Machine-learning estimates for materials that may not exist (not calculations)

Within ML-r2SCAN, a (0 1 0) slab of monoclinic Y5CTe5 (space group C2/m, no. 12) is found to have a surface energy γ of 0.5 J m-2.

A (0 1 0) slab of orthorhombic B2O3 (space group Pccn, no. 56) was studied in ML-r2SCAN, where its surface energy γ equals 0.5 J m-2.

A (21-32) slab of hexagonal CaSi2 (space group P6/mmm, no. 191) was studied in ML-r2SCAN, where its surface energy γ equals 0.5 J m-2.

Within ML-r2SCAN, a (1 1 2) slab of tetragonal Ta4CuSi (space group P4/mcc, no. 124) is found to have a surface energy γ of 2.8 J m-2.

Within ML-r2SCAN, a (10-11) slab of trigonal Zr3Al8Zn4Ag (space group P-3, no. 147) is found to have a surface energy γ of 1.4 J m-2.

Within ML-r2SCAN, the (131) surface of Li4Sr2YAlSiN6 (space group Cm) is found to have a surface energy γ of 1.1 J m-2.

The (20-1) surface of Mn5Ru5In2 (space group C2/m) was studied in ML-r2SCAN, where its surface energy γ equals 1.8 J m-2.

Within ML-PBEsol, the (001) surface of ZrRhAu2 (space group P4/mmm) is found to have a surface energy γ of 1.7 J m-2.

A (0 1 1) slab of orthorhombic LiCaVO4 (space group Cmcm, no. 63) was studied in ML-LDA, where its surface energy γ equals 0.8 J m-2.

Within ML-r2SCAN, the (210) surface of Sr5TeSe4 (space group Pnma) is found to have a surface energy γ of 0.4 J m-2.

Within ML-r2SCAN, a (1 0 0) slab of tetragonal SrZr4Pt4 (space group I4/m, no. 87) is found to have a surface energy γ of 1.3 J m-2.

A (1 1 1) slab of orthorhombic Ba3AlPO7 (space group Aea2, no. 41) was studied in ML-r2SCAN, where its surface energy γ equals 0.8 J m-2.

A (0001) slab of hexagonal BaAl4ZnAg9Pd9 (space group P6_3/mmc, no. 194) was studied in ML-r2SCAN, where its surface energy γ equals 1.0 J m-2.

A (1 1 -3) slab of monoclinic RhGaSb (space group P2_1/m, no. 11) was studied in ML-r2SCAN, where its surface energy γ equals 0.8 J m-2.

A (1 0 1) slab of tetragonal K3AlP2 (space group P4_2/nmc, no. 137) was studied in ML-r2SCAN, where its surface energy γ equals 0.3 J m-2.

A (1 4 1) slab of orthorhombic Ru3Au5In (space group Imma, no. 74) was studied in ML-r2SCAN, where its surface energy γ equals 1.1 J m-2.

Within ML-r2SCAN, a (2 0 -1) slab of monoclinic Zn3Ga2Se6 (space group C2, no. 5) is found to have a surface energy γ of 0.5 J m-2.

Within ML-r2SCAN, a (1 1 1) slab of cubic Ru3OsSi4 (space group Im-3m, no. 229) is found to have a surface energy γ of 2.1 J m-2.

A (0 1 1) slab of monoclinic Co3NiAlSi3 (space group Pm, no. 6) was studied in ML-r2SCAN, where its surface energy γ equals 2.1 J m-2.

A (11-21) slab of trigonal Y6Ti9Al2Si4O3 (space group P-3c1, no. 165) was studied in ML-r2SCAN, where its surface energy γ equals 1.6 J m-2.

Within ML-r2SCAN, a (1 0 0) slab of tetragonal TiAg (space group P4/nmm, no. 129) is found to have a surface energy γ of 1.8 J m-2.

Within ML-r2SCAN, the (100) surface of La2PdSi3 (space group Fmmm) is found to have a surface energy γ of 1.4 J m-2.

A (1 0 0) slab of cubic Mg2NH (space group Fd-3m, no. 227) was studied in ML-r2SCAN, where its surface energy γ equals 0.9 J m-2.

Within ML-r2SCAN+rVV10, a (1 0 0) slab of orthorhombic Sr5Sn2P6 (space group Pbam, no. 55) is found to have a surface energy γ of 0.7 J m-2.

Within ML-r2SCAN+rVV10, a (0 1 0) slab of orthorhombic V2FeAg5Rh9Se6 (space group Cmcm, no. 63) is found to have a surface energy γ of 0.7 J m-2.

A (0 1 0) slab of orthorhombic Mo3CoP4 (space group Pnnm, no. 58) was studied in ML-LDA, where its surface energy γ equals 2.2 J m-2.

Within ML-r2SCAN+rVV10, a (0 1 0) slab of monoclinic KYCl4 (space group P2/c, no. 13) is found to have a surface energy γ of 0.2 J m-2.

The (10-11) surface of Pt2FeGa4 (space group R-3m) was studied in ML-r2SCAN, where its surface energy γ equals 1.2 J m-2.

Within ML-r2SCAN, a (0 1 1) slab of orthorhombic AuVO3 (space group Imma, no. 74) is found to have a surface energy γ of 0.2 J m-2.

A (1 0 0) slab of orthorhombic AgAs2 (space group Pna2_1, no. 33) was studied in ML-r2SCAN, where its surface energy γ equals 0.3 J m-2.

Within ML-r2SCAN, a (1 0 0) slab of orthorhombic Sr8InGa2 (space group Imm2, no. 44) is found to have a surface energy γ of 0.5 J m-2.

A (1 0 3) slab of tetragonal Zr5RuN3 (space group P4/mmm, no. 123) was studied in ML-r2SCAN, where its surface energy γ equals 1.9 J m-2.